SnAu2Tb2 in P4/mbm
functional: ML-DFT-r2SCAN
square root of the mean-square Fermi velocity: 6.40 ×10⁵ m/s

Zn2TaSc6Mg4 in C2/m
functional: ML-DFT-r2SCAN
square root of the mean-square Fermi velocity: 2.27 ×10⁵ m/s

LaMnRuC2 in I-4m2
functional: ML-DFT-r2SCAN
square root of the mean-square Fermi velocity: 4.12 ×10⁵ m/s

Pb8GaY in Cmmm
functional: ML-DFT-r2SCAN
square root of the mean-square Fermi velocity: 8.3 ×10⁵ m/s

Ir2Cr2Y in I4/mmm
functional: ML-DFT-r2SCAN
square root of the mean-square Fermi velocity: 3.15 ×10⁵ m/s

ZrPt2Mg8 in C2/m
functional: ML-DFT-r2SCAN
square root of the mean-square Fermi velocity: 5.01 ×10⁵ m/s

RhZr5Ge2 in P-4m2
functional: ML-DFT-r2SCAN
square root of the mean-square Fermi velocity: 2.40 ×10⁵ m/s

Cu2NdGe2 in I4/mmm
functional: ML-DFT-r2SCAN
square root of the mean-square Fermi velocity: 8.4 ×10⁵ m/s

Y3Mg4In2 in C2/m
functional: ML-DFT-r2SCAN
square root of the mean-square Fermi velocity: 4.11 ×10⁵ m/s

Co2La8Ba in C2/m
functional: ML-DFT-r2SCAN
square root of the mean-square Fermi velocity: 2.23 ×10⁵ m/s

Zn5Pt6Co in Immm
functional: ML-DFT-r2SCAN
square root of the mean-square Fermi velocity: 7.36 ×10⁵ m/s

AuPt2Zn2V2Hf in I-43m
functional: ML-DFT-r2SCAN
square root of the mean-square Fermi velocity: 3.03 ×10⁵ m/s